| Crystal | Symmetry | Functional | Estimated band gap E$_{g}$ [eV] |
|---|---|---|---|
| AgTl | No. 57 | ML-r2SCAN meta-GGA | 0.00 |
| Mg$_{5}$AlS$_{8}$ | No. 156 | ML-r2SCAN meta-GGA | 0.00 |